Read every value below as a machine-learned estimate of what the stated method would give, not as a calculation or measurement. Some random noise has been added.

ML-predicted HSE06 interstitial binding energy (relative to the existing neutral cluster and a distant neutral interstitial, positive if bound) for an interstitial Na atom bound to the dopant-decorated vacancy Ge4V in Si: 2.12 eV.
As for the first-neighbour pair formed by one H atom in an interstitial position and the Fe_Si substitutional defect in SiGe, ordered as zinc blende (the real alloy is random) (remark: all defects neutral), the binding energy with ML-predicted HSE06 comes out at 2.1 eV.
The value we adopt for the ML-predicted HSE06 defect-defect binding energy of Au at an interstitial site as a nearest neighbour of Nb substituting for Si in SiGe (remark: all defects neutral) is 1.1 eV.
With exchange and correlation described by ML-predicted HSE06, the interstitial trapping energy (energy before capture minus energy after, neutral charge states throughout) for Hf at an interstitial site attached to a vacancy decorated with three Si on adjacent substitutional sites in Ge (Fd-3m) is about 3.5 eV.
Result for Nb substituting for Ge in the first coordination shell of the Cu_Si substitutional defect in SiGe, ordered as zinc blende (the real alloy is random), ML-predicted HSE06 level, binding energy (energy released when two neutral defects form a neutral pair): about 1.8 eV.
The predicted defect-defect binding energy for S on a host lattice site immediately neighbouring a single Ru interstitial in Si (Fd-3m) (remark: all defects neutral), using ML-predicted HSE06, is about 1.0 eV.
The neutral complex binding energy that ML-predicted HSE06 assigns to interstitial Zr immediately neighbouring the Ag-on-Si substitution in SiGe is 2.22 eV.
The predicted binding energy (separated minus paired, all defects neutral) for the first-neighbour pair formed by the Zr-on-Si substitution and the Sn-on-Ge substitution in SiGe, ordered as zinc blende (the real alloy is random), using ML-predicted HSE06, is about 0.5 eV.
For the overall cluster binding energy (all species neutral, positive when more stable than the fully separated parts) for the vacancy-dopant cluster P2CV in Ge (Fd-3m), the ML-predicted HSE06 value is about 2.7 eV.
The defect-pair binding energy (all species neutral, positive for attraction) that ML-predicted HSE06 assigns to the nearest-neighbour pair of the Na_Si substitutional defect and interstitial Zr in silicon is 2.3 eV.
In the ML-predicted HSE06 description of the nearest-neighbour pair of one H atom in place of a host Si atom and a single Cd atom replacing Ge in SiGe (remark: all defects neutral), the pairwise binding energy is about 1.9 eV.
The ML-predicted HSE06 prediction for the pair dissociation energy (energy needed to split the neutral pair into isolated neutral defects) of a pair of adjacent defects in Si comprising one Zr atom in an interstitial position and Ga on the Si sublattice is about 1.77 eV.
